Estimates only: a machine-learned model predicted what each named method would give, and no value below is a calculation or measurement. Some random noise has been added.

The film-substrate work of separation (including relaxation, with the impurity remaining on the surface where it is more stable) obtained with ML-estimated r2SCAN+rVV10 for Ni(111) on Ta-terminated TaN(0001) (tungsten carbide type) with 4.5 B atoms per square nanometre where the two meet (remark: this method has passed no lab check, and failed one on pairs that react) is 5.7 J m⁻².
ML-estimated r2SCAN+rVV10 work of separation (relaxed separated slabs minus the joined interface, per unit area, with the impurity on its preferred side) for Au(001) on CuAl2-type Ni2B(112) with 1.20 ML of Zr trapped beneath the film (remark: this method has passed no lab check, and failed one on pairs that react): about 5.2 J m⁻².
ML-estimated r2SCAN relaxed film-substrate work of separation for a film of Ag(111) on ζ-Fe2N-type W2C(101) with 0.17 ML of O at the interface (remark: not checked against measurements): 1.17 J m⁻².
When the interface between W(110) and ζ-Fe2N-type V2C(111) containing 4.5e14 atoms/cm² of N (remark: not checked against measurements) is treated with ML-estimated r2SCAN, the relaxed work of separation (cost per unit area of detaching the film, with the impurity on the more favourable face) is 3.5 J m⁻².
Within the ML-estimated r2SCAN approximation, the relaxed separation work for Ce(001) on C40-type TaSi2(10-11) with 13.5 atoms/nm² of Mn between them (remark: not checked against measurements) takes the value about 3.1 J m⁻².
For ZrO2(210) (polar orthorhombic hafnia type) covered first with 1/4 ML of Si and then with Nb(110) (remark: not checked against measurements), the relaxed interfacial work of separation expected from ML-estimated r2SCAN is 1.32 J m⁻².
The ML-estimated r2SCAN work of separation (relaxed, with the impurity staying on whichever surface gives the lower energy) for the NiAl(110)/WSi-terminated W5Si3-type W5Si3(110) boundary decorated with 3.0e14 atoms/cm² of Cr (remark: not checked against measurements) is 2.89 J m⁻².
As for Ta(110) on Mn5Si3-type Ti5Si3(10-10) with a sheet density of 1.5e15 B atoms per cm² between them (remark: not checked against measurements), the relaxed adhesion energy (work per area to split the interface, minimized over which surface keeps the impurity) with ML-estimated r2SCAN comes out at 4.2 J m⁻².
System: an interface holding 12.7 Cl atoms per square nanometre between Sr(111) and TaN-terminated ε-Fe2N-type Ta2N(-12-11) (remark: this method has passed no lab check, and failed one on pairs that react); functional: ML-estimated r2SCAN+rVV10; interfacial work of separation: about 0.7 J m⁻².
At the ML-estimated r2SCAN level, the relaxed adhesion energy (work per area to split the interface, minimized over which surface keeps the impurity) for a film of In(101) on rock salt-type VN(001) with Zr at 0.93 monolayer coverage at the interface (remark: not checked against measurements) is 2.3 J m⁻².
Using ML-estimated r2SCAN, we find that the interfacial work of separation (both surfaces relaxed, impurity retained by the one that binds it more strongly) for the Pb(001)/β-YF3-type YF3(001) interface with 11.5 atoms/nm² of Mg (remark: not checked against measurements) is 0.7 J m⁻².
The ML-estimated r2SCAN value of the work of separation (relaxed separated slabs minus the joined interface, per unit area, with the impurity on its preferred side) for the RuAl(110)/rhombohedral oxyfluoride-type YOF(0001) junction incorporating Cl impurities at 8.1e14 cm⁻² (remark: not checked against measurements) is 0.0 J m⁻².
The predicted relaxed separation work (lower of the values for leaving the impurity on the film or on the substrate) for the Ag(001)/ζ-Fe2N-type Mo2C(111) interface with Cr at an areal density of 7.1 nm^-2 (remark: this method has passed no lab check, and failed one on pairs that react), using ML-estimated r2SCAN+rVV10, is 2.8 J m⁻².
